Estimated by a model fitted to DFT

[estimated r2SCAN+rVV10] Ti2GaC(10-10)/Pd(100) interface: work of separation = 3.4 J m-2
[estimated r2SCAN+rVV10] Pnma IrGe(001) on C2/c ZnSiO3(110) (remark: this method failed a lab check: work of separation): work of separation = 1 J m-2
[estimated r2SCAN+rVV10] P4/mmm FeNi(100) on I4/mcm CoSn2(101): work of separation = 2.9 J m-2
[estimated r2SCAN+rVV10] Y6WO12(11-20)/CaZn2As2(10-11) interface: work of separation = 1.1 J m-2
[estimated r2SCAN+rVV10] ZrTe(10-11)/HfB2(11-20) interface: work of separation = 3.3 J m-2
[estimated r2SCAN+rVV10] Fm-3m Rh(111) on I4/mcm W5Si3(110): work of separation = 5.1 J m-2
[estimated r2SCAN+rVV10] RuAl(111)/WS2(0001) interface (remark: this method failed a lab check: work of separation): work of separation = 1.4 J m-2
[estimated r2SCAN+rVV10] LaRu2(100)/MgS(100) interface (remark: this method failed a lab check: work of separation): work of separation = 1.5 J m-2
[estimated r2SCAN+rVV10] Pnma TiSi(110) on P42/nmc ZrO2(100) (remark: this method failed a lab check: work of separation): work of separation = 1.7 J m-2
[estimated r2SCAN+rVV10] InGaAs2(100) [zincblende (110)]/Bi2O2Se(103) interface: work of separation = 0.8 J m-2
[estimated r2SCAN+rVV10] Fd-3m PrMg2(110) on Fm-3m Cs2GeF6(110) (remark: this method failed a lab check: work of separation): work of separation = 1.1 J m-2
[estimated r2SCAN+rVV10] TiSi2(111) [Fddd]/Ag2GeS3(110) interface (remark: this method failed a lab check: work of separation): work of separation = 1.3 J m-2
[estimated r2SCAN+rVV10] Pm-3m Ba3SnO(110) on P63/mmc Ti2AlN(0001): work of separation = 1.6 J m-2
[estimated r2SCAN+rVV10] MgAl2O4(111)/SrZnO2(001) interface: work of separation = 2.4 J m-2
[estimated r2SCAN+rVV10] Pm-3n Nb3Ge(100) on Pa-3 MgTe2(100) (remark: this method failed a lab check: work of separation): work of separation = 2.5 J m-2
[estimated r2SCAN+rVV10] hexagonal YSi2(10-11)/Ta(110) interface: work of separation = 3.8 J m-2
[estimated r2SCAN+rVV10] MgSiN2(100) (β-NaFeO2 structure) covered by CuAu(101) (remark: this method failed its lab check): work of separation = 1.6 J m-2
[estimated r2SCAN+rVV10] NiTe2(0001)/BaSnF6(11-20) interface (remark: this method failed a lab check: work of separation): work of separation = 0.3 J m-2
[estimated r2SCAN+rVV10] Ru2B3(10-12)/Lu(0001) interface: work of separation = 4.3 J m-2
[estimated r2SCAN+rVV10] Fm-3m Ir(100) on Cmcm Pd3S(001): work of separation = 3.6 J m-2
[estimated r2SCAN+rVV10] Ta5B6(111)/SrNiF6(11-20) interface (remark: this method failed a lab check: work of separation): work of separation = 3.4 J m-2
[estimated r2SCAN+rVV10] Mg(10-10)/AgGaSe2(103) interface (remark: this method failed a lab check: work of separation): work of separation = 1.2 J m-2
[estimated r2SCAN+rVV10] YbHg(111)/YCo5(11-21) interface: work of separation = 2.7 J m-2
[estimated r2SCAN+rVV10] Si3N4(0001) (α-silicon nitride structure) covered by Cd(0001) (remark: this method failed its lab check): work of separation = 0.7 J m-2
[estimated r2SCAN+rVV10] WP2(010)/Pm(0001) interface: work of separation = 3.1 J m-2
[estimated r2SCAN+rVV10] ScPd3(110)/BiI3(01-12) interface (remark: this method failed a lab check: work of separation): work of separation = 1.8 J m-2
[estimated r2SCAN+rVV10] Pm-3m LaPd3(100) on Pmmn Cu3Al(021): work of separation = 3.2 J m-2
[estimated r2SCAN+rVV10] NbAs2(001)/SrY2O4(101) interface (remark: this method failed a lab check: work of separation): work of separation = 1.2 J m-2
[estimated r2SCAN+rVV10] Cu3Al(001)/Ti2GaC(0001) interface: work of separation = 4.1 J m-2
[estimated r2SCAN+rVV10] MnAl(001)/BaGeO3(001) interface (remark: this method failed a lab check: work of separation): work of separation = 0.9 J m-2
[estimated r2SCAN+rVV10] HoHg(111)/AlTi4N3(0001) interface: work of separation = 3.1 J m-2
[estimated r2SCAN+rVV10] Pm-3m AuZn(111) on Pm-3m ErMg(110): work of separation = 3 J m-2